Surrogate-model predictions (not simulated directly):

| Formula | Space group | Theory | Hole mass [m_e] |
|---|---|---|---|
| Si16H10ClF3P2O | P-1, No. 2 | ML-r²SCAN+rVV10 | 2.07 |
| Na2RaTa2O7 | I4/mmm, No. 139 | ML-r2SCAN | 3.03 |
| C10H4F6N2 | P4/mbm | ML-r²SCAN+rVV10 | 4.3 |
| C14H14O2S2 | P-1, No. 2 | ML-r²SCAN+rVV10 | 5.1 |
| Ca3Cu4O7 | P1 | ML-r²SCAN+U | 1.94 |
| LiAg3TiSe4 | R3 | ML-r²SCAN+rVV10 | 1.06 |
| Bi6CuHf6S19Cl5 | P2_1/m, No. 11 | ML-r²SCAN+rVV10 | 2.70 |
| NaBeInF4 | P2_1/m, No. 11 | ML-r²SCAN+rVV10 | 1.23 |
| Ca2SiSe4 | Pbam, No. 55 | ML-r²SCAN+rVV10 | 0.79 |
| Ca4PH2N | P1 | ML-r²SCAN+rVV10 | 2.24 |
| Cr4O7 | P-1 | ML-r²SCAN+U | 3.6 |
| Na3Sc3HfS8 | R-3m, No. 166 | ML-r2SCAN | 0.79 |
| FrInSe2 | C2/c, No. 15 | ML-r²SCAN+rVV10 | 1.97 |
| MgCoCr4O8 | F-43m, No. 216 | ML-r²SCAN+U | 6.2 |
| C12H11N2S8V | P2_1/m, No. 11 | ML-r²SCAN+rVV10 | 4.3 |
| C4H6O2N2 | P-1, No. 2 | ML-r2SCAN | 5.4 |